Tl3PbErO5(101) surface (Cm, #8) by ML-r²SCAN => surface energy 0.34 J/m²
film of tetragonal Bi2O2Se(103) on wurtzite-derived Mg2PN3(100) by ML-r²SCAN+rVV10 with HSE06 band edges => valence band offset (Bi2O2Se relative to Mg2PN3) 0.00 eV
Ba0.5Sr0.5Hf0.25Sn0.75O3/SrZr0.75Hf0.25O3 (substrate: NaTaO3(001)) by an ML model of a dielectric-dependent hybrid + spin-orbit coupling (remark: this method failed a lab check) => conduction band offset (SrZr0.75Hf0.25O3 relative to Ba0.5Sr0.5Hf0.25Sn0.75O3) 0.77 eV
TeSO4(010) surface (Cc, #9), from the bulk band edges by ML-HSE06 => ionisation energy 8.19 eV
GeSiO4 (P3121, #152), interstitial H atom by an ML model of the study of a defect (r²SCAN, against HSE06's band edges) (remark: further charges may be stable) => defect formation energy at mid-gap under the most favorable growth conditions 0.90 eV
Sr3YMgGe3Pd7 (P-6m2, #187) by ML-r²SCAN => modulus of elasticity in shear 28.4 GPa
CaFeNbO4Br2 (Pm, #6) by ML-r²SCAN+U => predicted band gap Eg 1.91 eV
UHfZr2As4 (R3m, #160), neutral As vacancy defect, As-rich growth conditions by ML-r²SCAN => defect formation energy 3.67 eV
NaTi2SiO2 (P63/mmc, #194) by ML-r²SCAN => predicted band gap Eg 0.00 eV
Si0.51La0.49OxNy glass (N/(N+O) = 0.16) by an ML model of a learned potential => dens. 4.70 g/cm3
Co2Si (Fddd), Si and Co on each other's sites, charge: 0 by ML-r²SCAN => defect formation energy E_form of a closely spaced antisite pair 1.95 eV
cubic SiGe(110) with a fcc Au(111) overlayer by ML-r²SCAN+rVV10 with HSE06 band edges (remark: this method failed a lab check) => n-type Schottky barrier height 0.82 eV